{"compound": "interface of PbHfO3 with Ba0.5Pb0.5Sn0.25Ti0.75O3 on a (001) YInO3 substrate", "method": "an ML model of a dielectric-dependent hybrid+SOC", "remark": "this method failed a lab check", "electron barrier from the first layer into the second [eV]": -0.71}
{"compound": "Na3Ag3FeCl8", "space_group": "No. 166", "method": "ML-r²SCAN+U", "hole mass [m_e]": 4.1}
{"compound": "Mg4Se3S", "space_group": "P21", "method": "ML-r²SCAN and r²SCAN+rVV10", "electronic permittivity": 4.13}
{"compound": "HgBi2As2S5O2", "space_group": "No. 31", "system": "vacancy-mediated sulfur self-diffusion, ion charge: -2, path: the easiest", "method": "ML-HSE06 on a learned potential's paths", "migration barrier [eV]": 0.65}
{"compound": "Sc14Si3Ru8", "space_group": "No. 146", "method": "ML-DFT (r2SCAN)", "bulk modulus [GPa]": 118}
{"compound": "Ba2VO4(011) surface", "space_group": "No. 14", "method": "ML-DFT (r2SCAN)", "surface energy [J/m2]": 0.63}
{"compound": "KGeSb", "space_group": "No. 160", "method": "ML-DFT (r2SCAN)", "mean electron mass [m_e]": 0.260}
{"compound": "R-3m Tl2O(0001) on P-3m1 SnS2(0001)", "method": "ML-r²SCAN+rVV10", "remark": "this method failed a lab check", "work of separation [J/m²]": 0.29}
{"compound": "interface of In0.5625Al0.1875Ga0.25As with InP on a (001) Al0.1875Ga0.8125Sb substrate", "method": "ML-HSE06+SOC", "remark": "this method failed a lab check", "electron barrier from the first layer into the second [eV]": 0.22}
{"compound": "non-crystalline Si-In-Mg-Ge-O (cation ratio Si:In:Mg:Ge = 76:12:6:6)", "method": "ML-r²SCAN+rVV10", "remark": "a learned potential made the glass", "density [g/cm³]": 2.85}
{"compound": "RuIr2Al2Ge5(211) surface", "space_group": "No. 139", "method": "ML-DFT (r2SCAN)", "work function [eV]": 4.55}
{"compound": "YC2 on Si(001), with segregated Se", "method": "ML-r²SCAN with HSE06 band edges", "remark": "this method failed a lab check", "electron barrier [eV]": 0.30}
{"compound": "GaAl2N3", "space_group": "No. 8", "system": "magnesium substitutional on gallium", "method": "ML-hybrid DFT (HSE06)", "remark": "further charges may be stable", "transition level above valence band (0/-1) [eV]": 0.62}
{"compound": "Sr3Hf2PbO9", "space_group": "No. 8", "method": "ML-r²SCAN, quasi-harmonic to first order", "mean linear thermal expansion at 300 K by r2SCAN [10⁻⁶/K]": 7.2}
{"compound": "marcasite-type osmium ditelluride", "system": "arsenic substitutional on tellurium, in the growth that favours it most", "method": "ML-r²SCAN with HSE06 band edges", "remark": "further charges may be stable", "formation energy with Fermi level in mid gap [eV]": 0.52}
{"compound": "ZrTe2 (0001)/GaSb (110) contact", "method": "ML-r²SCAN+rVV10 with HSE06 band edges", "remark": "this method failed a lab check", "electron barrier [eV]": 0.79}
{"compound": "InSbO4", "space_group": "P21/c", "system": "Cl on O's site", "method": "ML-r²SCAN with HSE06 band edges", "remark": "further charges may be stable", "transition level above valence band (+1/0) [eV]": 2.70}
{"compound": "fcc gold", "system": "dilute Si impurity", "method": "ML-DFT (r2SCAN)", "heat of solution from its element [eV]": 0.98}
{"compound": "YScTiO7", "space_group": "Cmc21", "method": "ML-r²SCAN+rVV10, averaged at 300 K", "mean hole mass [mₑ]": 2.80}
{"compound": "InP (110) on Sr2ZnN2 (001)", "method": "ML-r²SCAN+rVV10", "remark": "this method failed a lab check", "work of separation [J/m²]": 0.71}
{"compound": "FrK5I6", "space_group": "No. 12", "method": "ML-r²SCAN+rVV10", "hole mass [m_e]": 2.54}
{"compound": "Ca3Y3AlZn2", "space_group": "No. 166", "method": "ML-DFT (r2SCAN)", "shear modulus [GPa]": 25.3}
{"compound": "non-crystalline Si23.9P7.8B2O58.3N8", "method": "ML-r²SCAN+rVV10", "remark": "a learned potential made the glass", "Young's modulus [GPa]": 73}
{"compound": "InHf2Cu", "space_group": "I4/mmm", "method": "ML-DFT (r2SCAN)", "shear modulus [GPa]": 51}